Machine-learned estimates follow: all values approximate what the named method would give, and none is a calculation or measurement. Some random noise has been added.

The separation energy per unit area (after relaxation, impurity kept on the side that minimizes the energy) for Si3N4(0001) (α-silicon nitride structure) covered first with S at a dose of 1.9e14 cm^-2 and then with Ni(111) (remark: this method failed its lab check), according to ML-r2SCAN+rVV10, is 1.7 J/m2.
With ML-r2SCAN+rVV10, the relaxed separation energy per unit area for Pb(111)/V-ended V2AlC(0001) (211 MAX structure) with S at 11.8 atoms per nm² between film and substrate (remark: this method has passed no lab check, and failed one on pairs that react) is about 0.60 J/m².
Entry for the Ti(0001)/Ti-ended Mn5Si3-type Ti5Si3(10-11) stack with 2.5e14 atoms/cm² of C between the layers (remark: not checked against measurements): ML-r2SCAN relaxed work of separation (impurity left on the energetically preferred surface) = 4.0 J/m².
With exchange and correlation described by ML-r2SCAN, the relaxed separation work (lower of the values for leaving the impurity on the film or on the substrate) for an interface holding C at a dose of 1.2e15 cm^-2 between RuAl(110) and ζ-Fe2N-type Mo2C(111) (remark: not checked against measurements) is about 3.0 J/m2.
Note that the ML-r2SCAN interfacial work of separation (both surfaces relaxed, impurity retained by the one that binds it more strongly) for Au(001) bonded to LiYF4(112) (scheelite structure) with an amount of Mn equivalent to 0.82 ML in between (remark: not checked against measurements) is 0.6 J/m².
For a system consisting of TiN(001) deposited over C at a dose of 1.4e15 cm^-2 on TaN(110) (rock salt structure) (remark: this method has passed no lab check, and failed one on pairs that react), the ML-r2SCAN+rVV10 work of separation after relaxation is about 1.9 J/m².
Result for a film of Bi(0001) on TiSi(210) (FeB structure) with O at 6.2 atoms per nm² at the interface (remark: this method has passed no lab check, and failed one on pairs that react), ML-r2SCAN+rVV10 level, work of separation: about 0.70 J/m2.
For a film of NiAl(110) on TiO2-ended SrTiO3(001) (cubic perovskite structure) with an amount of S equivalent to 1/3 ML at the interface (remark: this method failed a lab check: a work of adhesion's change between two substrates), the ML-r2SCAN+rVV10 relaxed adhesion energy (work per area to split the interface, minimized over which surface keeps the impurity) is about 0.6 J/m².
The value we adopt for the ML-r2SCAN+rVV10 work of adhesion (energy per area to part the interface into relaxed surfaces, leaving the impurity where the energy is lower) of the AgMg(110)/CoSi2(111) (fluorite structure) stack with 6.6 P atoms per square nanometre between the layers (remark: this method has passed no lab check, and failed one on pairs that react) is 2.04 J/m².
We consider the Pd(111)/VB(111) (CrB structure) junction incorporating 5.7 Mg atoms per square nanometre (remark: this method has passed no lab check, and failed one on pairs that react), for which the ML-r2SCAN+rVV10 interfacial work of separation is 3.29 J/m2.
The value we adopt for the ML-r2SCAN separation energy per unit area (after relaxation, impurity kept on the side that minimizes the energy) of the Co(0001)/zircon-type ScPO4(100) interface after the addition of Mn at an areal density of 2.6 nm^-2 (remark: not checked against measurements) is 0.79 J/m2.
Next is TaN(110) (rock salt structure) coated with W(110), with an amount of F equivalent to 0.83 ML at the boundary (remark: this method has passed no lab check, and failed one on pairs that react), where ML-r2SCAN+rVV10 puts the film-substrate work of separation (including relaxation, with the impurity remaining on the surface where it is more stable) at about 0.5 J/m².
In the ML-r2SCAN+rVV10 description of In(101) on Ni2Si(210) (Co2Si structure) with 8.9 atoms of O per square nanometre where the two meet (remark: this method has passed no lab check, and failed one on pairs that react), the interfacial work of separation (both surfaces relaxed, impurity retained by the one that binds it more strongly) is about 1.71 J/m2.
Note that the ML-r2SCAN+rVV10 relaxed interfacial work of separation for Rh(111) in contact with lithiophosphate-type Li3PO4(110) across an interface containing B at 2.6 atoms per nm² (remark: this method failed a lab check: a work of adhesion's change between two substrates) is about 0.7 J/m².
